Machine-learning estimates, not calculations

## tetragonal CuMnAs(001) deposited on orthorhombic Pd₇Se₄(100)
ML-r2SCAN+rVV10 results
W_sep: 2.7 J/m2

## V-ended V₃Si(111) (A15 type)–Hf(0001) interface
ML-r2SCAN+rVV10 results
remark: this method has passed no lab check, and failed one on pairs that react
W_sep: 4.1 J/m2